Surrogate-model predictions

We ran ML-HSE06 hybrid DFT on a defect pair of a substitutional vanadium impurity at the silicon site and a substitutional tantalum impurity at the carbon site in 4H-SiC (remark: shallow levels aren't counted) and found that its E(2+/+) - E_VBM is 0.76 eV.
We ran ML-HSE06 on Ge on B's site next to Sn on B's site in cubic BN (remark: shallow levels aren't counted) and found that its thermodynamic charge transition level (+2/0) from the valence band is 4.26 eV.
We ran ML-predicted HSE06 on C on the Si sublattice as a nearest neighbour of La on the Hf sublattice in HfSiO4 (I41/amd) (remark: shallow levels aren't counted) and found that its E(-1/-3) − E_VBM is 6.18 eV.
We ran surrogate HSE06 on La on Hf's site next to interstitial Cr in monoclinic HfO2 (remark: shallow levels aren't counted) and found that its transition level above valence band (+1/0) is 3.02 eV.
We ran estimated HSE06 on Ta on Zr's site next to interstitial Li in monoclinic ZrO2 (remark: shallow levels aren't counted) and found that its ε(+2/+1) above the valence band maximum is 4.33 eV.
We ran ML-predicted HSE06 on Mg on In's site next to Te on O's site in bixbyite In2O3 (Ia-3) (remark: shallow levels aren't counted) and found that its +5/+3 level relative to the VBM is 0.98 eV.
We ran estimated HSE06 on F at a site normally held by O with Ca at a site normally held by Al as its nearest neighbour in α-Al2O3 (remark: shallow levels aren't counted) and found that its ε(+1/0) above the valence band maximum is 0.66 eV.
When the nearest-neighbour configuration of one P atom in place of a host As atom and one Ni atom in an interstitial position in zinc-blende GaAs is calculated with ML-HSE06 (remark: shallow levels aren't counted), the +1/0 level, VBM-referenced is 0.16 eV.
We ran ML-estimated HSE06 on interstitial C next to interstitial Na in low quartz (SiO2) (remark: shallow levels aren't counted) and found that its ε(+2/+1) referenced to the valence band edge is 2.29 eV.
When an empty O lattice site directly beside Sn at a site normally held by Si in sinoite (Si2N2O) is calculated with ML-HSE06 (remark: shallow levels aren't counted), the thermodynamic charge transition level (+2/0) from the valence band is 0.97 eV.
We ran estimated HSE06 on the S_Ge-Be_i complex in germanium (remark: shallow levels aren't counted) and found that its transition level above valence band (+2/0) is 0.35 eV.
When Fe on Hf's site next to Mg on Hf's site in Hf0.5Zr0.5O2 in hafnia's polar orthorhombic form, with Hf and Zr in alternate (001) planes is calculated with ML-estimated HSE06 (remark: shallow levels aren't counted), the ε(-3/-4) − E_V is 3.65 eV.